# Output of a DFT surrogate for real and hypothetical materials

W<sub>3</sub>Se<sub>4</sub>S<sub>2</sub> (P-6m2, no. 187); ML-r2SCAN+rVV10 (remark: without LO-TO splitting); maximum zone-center phonon frequency (no LO-TO splitting): 424 cm-1
Sr<sub>3</sub>In<sub>2</sub>P<sub>4</sub> (Pnnm, no. 58), In<sub>i</sub> migration, ion charge: 3, path: the easiest; ML-r2SCAN+rVV10 on a learned potential's paths; diffusion barrier: 0.7 eV
V<sub>4</sub>Mo (R-3m, no. 166); ML-r²SCAN; mean linear CTE at room temperature: 7 ppm/°C
Y<sub>2</sub>Zr<sub>2</sub>As<sub>3</sub> (C2/m, no. 12), neutral As vacancy, As-rich limit; ML-r²SCAN; E<sub>form</sub>: 4.3 eV